Properties predicted by machine learning for possibly hypothetical materials (not calculations)

non-crystalline Si-Al-O (cation ratio Si:Al = 67:33) | ML-r²SCAN (remark: a learned potential made the glass) | low-frequency dielectric constant 4.73
In dissolved in Al at 800 K | ML-r²SCAN | segregation free energy at grain boundaries (ΔF_seg) -0.50 eV